Estimated by a model fitted to DFT

Q: What does surrogate r2SCAN+rVV10 give for Pnma YCrO3(001) on P-43m Cu3NbS4(110)?
A: The work of separation (WoS) is 1.27 J m⁻².

Q: What does surrogate r2SCAN+rVV10 give for MoO2(101) [P4_2/mnm]/BaAg5(11-21) [P6/mmm]?
A: The work of separation (WoS) is 1.47 J m⁻².